Output of a DFT surrogate for known or invented materials:

ML-r²SCAN run on Cd2Zn2Ta2O9 (P-3c1) (remark: without LO-TO splitting) finished: highest zone-center phonon frequency = 785 cm-1
ML-r²SCAN run on Pt3P4 (Pmc2_1) finished: phonon-limited resistivity at 300 K = 28.3 μΩ cm
ML-r²SCAN run on (0001) RbMo3N4 surface (P-3m1) finished: work function = 2.26 eV
ML-r2SCAN with HSE06's shift run on amorphous Hf72Sr20Sc8 oxynitride with 18% N (remark: a learned potential made the glass; this method failed a lab check) finished: estimated Tauc gap = 4.01 eV
ML-r²SCAN run on Zn2Sc2O5 (Pnnm) finished: hole mass = 1.67 m_e
ML-r2SCAN and r2SCAN+rVV10 run on Na2CuBi (Cmcm) finished: static dielectric constant = 19.3
ML-r²SCAN run on MgMo3Mn3Al5 (P6_3mc) finished: estimated band gap = 0.00 eV
ML-r2SCAN+rVV10 run on Y2MoO3(TeO3)3 (P-1), (001) surface finished: ionization energy = 6.69 eV
ML-HSE06 + SOC run on In0.125Al0.125Ga0.75As/Ga0.375Al0.625As heterostructure, pseudomorphic on GaAs(001) (remark: this method failed a lab check) finished: hole barrier from the first layer into the second = 0.34 eV
ML-r2SCAN+D3 run on a-Se-Ge-As (35 at.% Ge and 27 at.% As, balance Se) (remark: a learned potential made the glass) finished: formation energy = -0.05 eV/atom
ML-r²SCAN run on amorphous zinc gallium tin tungsten oxide (Zn0.49Ga0.24Sn0.17W0.1O1.49) (remark: a learned potential made the glass) finished: static dielectric constant = 13.8
ML-r2SCAN+rVV10 with HSE06 band edges run on 6H SiC(10-10) on P4/nmm LaSF(001) finished: valence offset (film less substrate) = 0.81 eV
ML-r2SCAN with HSE06 band edges run on ScAlSe3 (P2/c), interstitial Al, growth conditions giving the lowest defect formation energy (remark: further charges may be stable) finished: formation energy with Fermi level in mid gap = 0.65 eV
ML-r2SCAN+U run on SrReF6 (P4/mbm) finished: hole mass = 20.3 m_e
ML-r2SCAN+rVV10 with HSE06 band edges run on Sc(0001) bonded to NaTaO3(010) (orthorhombic perovskite type) finished: electron barrier = 0.01 eV
ML-r²SCAN run on Ta2AgBi5O13 (R3) (remark: without LO-TO splitting) finished: highest zone-center phonon frequency = 803 cm-1
ML-r²SCAN run on TiCd (P4/mmm) finished: plasma frequency = 3.97 eV
ML-r²SCAN run on Hf2Fe2Sn6Ir4Au (Pm) finished: plasma frequency = 2.46 eV
ML-r²SCAN run on (0001) Ti2PbN surface (P6_3/mmc) finished: work function = 4.70 eV
ML-r²SCAN run on Ni3Sn4/BAs(110) finished: interface energy = 1.28 J/m²
ML-r²SCAN run on Sr2ZnGe2OS6 (P-42_1m), germanium–zinc anti-site defect pair, charge: 0 finished: energy to exchange two nearby atoms = 1.68 eV
ML-r²SCAN run on TaNiPt2 (Pmmn) finished: formation energy = -0.65 eV/atom
ML-HSE06 run on RbBa4CaIn2Te4As3 (P1) finished: estimated band gap = 1.87 eV
ML-r2SCAN+rVV10 run on (100) C12H21NO3S surface (P2_1), from the bulk band edges finished: ionization energy = 5.23 eV
ML-r²SCAN run on ZrTa (I41/a), neutral Zr vacancy, Zr-rich finished: formation energy = 2.88 eV
ML-r2SCAN and HSE06 run on Y6Sc4TiGa6O26 (P-3m1) finished: static dielectric constant = 23.5
ML-r2SCAN+rVV10 run on LiAlSi(110) on top of InGaP2(100) [zincblende (110)] (remark: this method failed a lab check) finished: work of separation = 1.84 J/m²
ML-r²SCAN run on Ca8Pt2Cu (Cm) finished: shear modulus = 12.3 GPa
ML-r²SCAN run on LaY2BiO6 (R-3) (remark: without LO-TO splitting) finished: highest zone-center phonon frequency = 570 cm-1
ML-r2SCAN+rVV10 with HSE06 band edges run on Cr(110) on LiF(001) (rock salt structure) finished: electron barrier = 5.62 eV
an ML model of a dielectric-dependent hybrid + SOC run on Pb0.5Sr0.5GeO3/NaSbO3 heterostructure, pseudomorphic on KTaO3(001) (remark: this method failed a lab check) finished: electron barrier from the first layer into the second = 0.15 eV
ML-r²SCAN run on In8As7PPd8 (R3) (remark: without LO-TO splitting) finished: highest zone-center phonon frequency = 253 cm-1